Estimates, from a fitted model

Columns: ML-estimated incompressibility [GPa]; ML-estimated volume per atom [Å³]; ML-estimated thermal conductivity [W/(cm K)]; ML-estimated enthalpy of formation [eV per atom]
Co2MnSn0.1Sb0.9 (Fm-3m): 162, 13.7, 0.31, -0.17
Be3Al1.92Cr0.08Si6O18: 173, 11.8, 0.09, -3.16
HfP2Mo2O13: 53, 14.1, 0.029, -2.48
Ni4As: 176, 11.5, 0.14, -0.19
CeGe12Ru4 (Im-3): 130, 17.1, 0.028, -0.35
Cs2Mg(CO3)2: 39.6, 15.5, 0.017, -2.14
Ti0.872Zr0.208Si0.8924Ge0.0276: 146, 15.6, 0.12, -0.86
CeMn0.1Fe0.9W3O12: 108, 13.5, 0.022, -2.42
Re0.6984V0.2716Ge2: 170, 15.1, 0.072, -0.09
PNbBi2O8: 80, 13.8, 0.014, -2.15
Li6Ge2Mo6O19: 128, 10.2, 0.041, -2.16
Ni2Mo3C0.71N0.29 (P4132): 331, 12.1, 0.09, -0.15
SiBiO3F: 66, 13.7, 0.015, -2.45
Fe2S4Cu: 91, 16.4, 0.039, -0.53
Zn0.18Mg0.82Au2C4N4: 20.0, 18.0, 0.023, 0.20
CeNO3F: 60, 13.4, 0.019, -2.29
rubidium hexafluorophosphate (RbPF6): 12.9, 15.0, 0.015, -3.00
Al4C4Ge (P63mc): 167, 11.7, 0.12, -0.15
Y8O11: 147, 15.0, 0.13, -3.94
MgP: 62, 19.7, 0.036, -0.68
Zn0.95Be0.05Te: 52, 28, 0.069, -0.59
Pr4Au2O9: 131, 14.9, 0.027, -2.62
PTe: 25.8, 26, 0.028, 0.02
Li10Hg3: 24.7, 17.7, 0.46, -0.26
Sr3Pd2O7: 127, 13.4, 0.024, -1.92
SrSe3: 37.0, 26, 0.012, -1.15
Zr2.6Pt2Sn0.4 (P42/mnm): 165, 19.0, 0.08, -1.04
Ga2Cd0.5Zn0.5S4: 50.0, 22, 0.024, -0.92
InGeSe3: 38.2, 25, 0.015, -0.50
CaSn2: 39.3, 29, 0.11, -0.51
PbSi2: 65, 25, 0.10, 0.21
KAs2CrO7: 54, 13.7, 0.032, -1.83